Neural-network predictions for known or invented materials (not simulated directly)

When I4/mmm Pa(110) on F-43m SiC(110) is calculated with ML-r²SCAN+rVV10 (remark: this method failed a lab check), the work per unit area to separate the interface into two free surfaces is 3.76 J/m². When P-3m1 Sb2Te(0001) on Pnma BaSi2O5(100) is calculated with ML-r²SCAN+rVV10 (remark: this method failed a lab check), the work per unit area to separate the interface into two free surfaces is 0.22 J/m². We ran ML-r²SCAN+rVV10 on tetragonal TiAlN2(001) [rock salt (100)] on cubic BaO(100) (remark: this method failed a lab check) and found that its work per unit area to separate the interface into two free surfaces is 1.37 J/m². We ran ML-r²SCAN+rVV10 on P-3m1 Sb2Te(0001) on P-31m Ta2N(0001) (remark: this method failed a lab check) and found that its work per unit area to separate the interface into two free surfaces is 2.39 J/m². We ran ML-r²SCAN+rVV10 on monoclinic Ag2ZnSiO4(010) on monoclinic GdNbO4(010) (remark: this method failed a lab check) and found that its work per unit area to separate the interface into two free surfaces is 1.10 J/m². We ran ML-r²SCAN+rVV10 on tetragonal CsN3(101) on orthorhombic SrZrO3(001) (remark: this method failed a lab check) and found that its work per unit area to separate the interface into two free surfaces is 0.77 J/m². When Fm-3m Fe3Al(111) on Im-3m Mo(110) is calculated with ML-r²SCAN+rVV10 (remark: this method failed a lab check), the work per unit area to separate the interface into two free surfaces is 4.42 J/m². We ran ML-r²SCAN+rVV10 on CsCl-type ThTe(110) on rutile IrO2(110) (remark: this method failed a lab check) and found that its work per unit area to separate the interface into two free surfaces is 4.36 J/m².